Surrogate-model predictions

At the estimated r²SCAN+rVV10 level, Pm-3m TiRu(100) on Pa-3 RuTe2(110) (remark: this method failed a lab check: work of separation) shows an interfacial work of separation of 3.39 J m-2. At the estimated r²SCAN+rVV10 level, a Ta3B2(110)/SrNiF6(11-20) junction (remark: this method failed a lab check: work of separation) shows an interfacial work of separation of 5.1 J m-2. According to estimated r²SCAN+rVV10, a Ni(110)/FeSi(100) junction (remark: this method failed a lab check: work of separation) has an interfacial work of separation of 3.93 J m-2. At the estimated r²SCAN+rVV10 level, a Cu2S(100)/Bi2In4S9(001) junction shows an interfacial work of separation of 0.72 J m-2. At the estimated r²SCAN+rVV10 level, a Cu2GeTe3(101)/Ba3Nb2O8(0001) junction (remark: this method failed a lab check: work of separation) shows an interfacial work of separation of 0.38 J m-2. According to estimated r²SCAN+rVV10, Pm-3m FeNi3(110) on R-3c Cr2O3(01-12) (remark: this method failed a lab check: work of separation) has an interfacial work of separation of 1.98 J m-2. According to estimated r²SCAN+rVV10, an AgScSe2(10-10)/SrIn2O4(100) junction has an interfacial work of separation of 1.09 J m-2. According to estimated r²SCAN+rVV10, a BiGaO3(001)/ZnSnF6(01-12) junction has an interfacial work of separation of 1.42 J m-2.